Neither calculated nor measured, every value below is a machine-learned model's estimate of what the named method would find. Some random noise has been added.

The entry for B substituting for Ge adjacent to the Na_i defect in SiGe records the ML-estimated HSE06 binding energy (neutral pair relative to its separate neutral parts, positive if bound) as 1.3 eV.
For a system consisting of H at an interstitial site added to a vacancy whose nearest neighbours include two Bi in germanium (remark: all defects neutral), the ML-estimated HSE06 stepwise interstitial binding energy is about 2.09 eV.
The ML-estimated HSE06 functional places the pair binding energy (energy of the isolated neutral defects minus that of the neutral pair) for the C-on-Si substitution and one Ag atom in place of a host Si atom on neighbouring sites in Si at 0.6 eV.
ML-estimated HSE06 neutral-interstitial binding energy for a vacancy decorated with one As on adjacent substitutional sites in germanium with an extra Al atom between lattice sites attached: 5.3 eV.
Result for substitutional Sr on the Ge site and interstitial W on neighbouring sites in SiGe, ML-estimated HSE06 level, pairing energy (isolated neutral defects minus neutral pair, positive if bound): 2.17 eV.
ML-estimated HSE06 | the Au_Ge substitutional defect with the F_i defect as its nearest neighbour in SiGe | neutral complex binding energy | 1.17 eV
For reference, the ML-estimated HSE06 defect-pair binding energy (all species neutral, positive for attraction) for the Sb-on-Ge substitution adjacent to the S_i defect in Ge (Fd-3m) is 0.47 eV.
Result for an interstitial H atom attached to the dopant-decorated vacancy Al4V in germanium, ML-estimated HSE06 level, trap binding energy (last interstitial only, all species neutral, positive if trapped): 2.0 eV.
In the ML-estimated HSE06 description of SiGe, ordered as zinc blende (the real alloy is random) containing In at a site normally held by Ge and Hf substituting for Si as nearest neighbours, the binding energy (neutral pair relative to its separate neutral parts, positive if bound) is -0.2 eV.
For a vacancy whose nearest neighbours include four B in germanium with an interstitial Cl atom attached, we find the ML-estimated HSE06 trap binding energy (last interstitial only, all species neutral, positive if trapped) to be 4.7 eV.
Property: pair binding strength (energy by which the neutral pair lies below its separate neutral constituents); system: SiGe, ordered as zinc blende (the real alloy is random) containing an extra vanadium atom between lattice sites and Se occupying one Si site as nearest neighbours; ML-estimated HSE06 value: 0.49 eV.
Based on ML-estimated HSE06, the neutral-state binding energy for a pair of adjacent defects in silicon comprising the Re_Si substitutional defect and one N atom in place of a host Si atom is estimated at 2.1 eV.
If you need the pair stabilization energy (energy saved by combining two neutral defects into a neutral complex) for the Ag_Si substitutional defect adjacent to W substituting for Si in SiGe, ordered as zinc blende (the real alloy is random), ML-estimated HSE06 gives 0.5 eV.
